Surrogate-model predictions

Formula, Theory, W_sep [J/m2]
cubic YPd3(100) on orthorhombic NiSi(111), surrogate r2SCAN+rVV10, 3.84
B2 HoHg(100) on monoclinic MoO2(10-1), surrogate r2SCAN+rVV10, 3.56